Rough figures, taken from calculations and perturbed at random.

When substitutional Sn on Ge or Si sites at the Ge/Si₀.₂₅Ge₀.₇₅(001) interface (0.79×10¹⁴ atoms/cm²) (remark: the alloy is an ordered stand-in) is treated with approximate DFT (r2SCAN), the change in band lineup (Ge minus Si₀.₂₅Ge₀.₇₅) is -0.01 eV.
This section concerns indium sitting on aluminum or gallium sites where the Al₀.₂₅Ga₀.₇₅As layer meets the underlying GaAs(001) (1.56×10¹⁴ atoms/cm²), whose change in the band offsets of Al₀.₂₅Ga₀.₇₅As relative to GaAs in approximate DFT (r2SCAN) is about 0.01 eV.
Note that the approximate DFT (r2SCAN) change in the band offsets of In₀.₅Al₀.₅As relative to In₀.₅Ga₀.₅As for an interfacial Sc impurity occupying the Al, Ga or In site in the In₀.₅Al₀.₅As-on-In₀.₅Ga₀.₅As(001) heterostructure (0.72×10¹⁴ atoms/cm²) is about 0.01 eV.
Approximate DFT (r2SCAN) predicts the change in the band offsets of In₀.₅Al₀.₅As relative to In₀.₅Ga₀.₅As for an interstitial chlorine atom at the interface of In₀.₅Al₀.₅As grown on (001)-oriented In₀.₅Ga₀.₅As (1.44×10¹⁴ atoms/cm²) to be about 0.0 eV.
Within approximate hybrid DFT (HSE06), the band line-up shift (GaP minus Si) for the GaP/Si(001) heterojunction with Sn replacing an interfacial Si atom (1.69×10¹⁴ atoms/cm²) comes to about 0.03 eV.
Approximate hybrid DFT (HSE06) puts the impurity-induced band-offset change (Ge minus Si) for interstitial O at the Ge/Si(111) interface (1.95×10¹⁴ atoms/cm²) at -0.04 eV.
Evaluating the band line-up shift (GaP minus Si) for interstitial O at the GaP/Si(001) interface (1.69×10¹⁴ atoms/cm²) with approximate hybrid DFT (HSE06) gives about 0.07 eV.
With approximate hybrid DFT (HSE06), the change in band lineup (Ge minus Si₀.₂₅Ge₀.₇₅) for substitutional Sn on Ge or Si sites at the Ge/Si₀.₂₅Ge₀.₇₅(001) interface (1.59×10¹⁴ atoms/cm²) (remark: the alloy is an ordered stand-in) is 0.0 eV.
The approximate DFT (r2SCAN) number for the change in the band offsets of In₀.₅Ga₀.₅P relative to GaAs of aluminum sitting on gallium or indium sites where the In₀.₅Ga₀.₅P layer meets the underlying GaAs(001) (1.56×10¹⁴ atoms/cm²) is -0.01 eV.
Based on approximate hybrid DFT (HSE06), the impurity-induced band-offset change (Ge minus Si) for Pb in place of Ge or Si at the interface of Ge on Si(110) (1.59×10¹⁴ per cm²) is estimated at 0.0 eV.
Question: For As in place of N at the interface of In0.25Ga0.75N on GaN(0001) (2.85×10¹⁴ per cm²), what is the change in the band offsets of In₀.₂₅Ga₀.₇₅N relative to GaN in approximate hybrid DFT (HSE06)? Answer: about -0.14 eV.
The approximate hybrid DFT (HSE06) change in the band offsets of AlN relative to GaN for manganese sitting on aluminum or gallium sites where the AlN layer meets the underlying GaN(0001) (2.85×10¹⁴ atoms/cm²) (remark: a nearly equal site gives another shift) is -0.3 eV.
Going by approximate DFT (r2SCAN), the change in the band offsets of In₀.₅Al₀.₅As relative to In₀.₅Ga₀.₅As for N in place of As at the interface of In0.5Al0.5As on In0.5Ga0.5As(001) (1.44×10¹⁴ per cm²) should be 0.01 eV.
Applied to Sn in place of Ge or Si at the interface of Si0.5Ge0.5 on Ge(001) (1.55×10¹⁴ per cm²) (remark: the alloy is an ordered stand-in), approximate hybrid DFT (HSE06) gives the band line-up shift (Si₀.₅Ge₀.₅ minus Ge) as 0.0 eV.
Property: change in the band offsets of In₀.₅Al₀.₅P relative to In₀.₅Ga₀.₅P; system: an interfacial Sc impurity occupying the Al, Ga or In site in the In₀.₅Al₀.₅P-on-In₀.₅Ga₀.₅P(001) heterostructure (0.78×10¹⁴ atoms/cm²); approximate DFT (r2SCAN) value: about -0.01 eV.
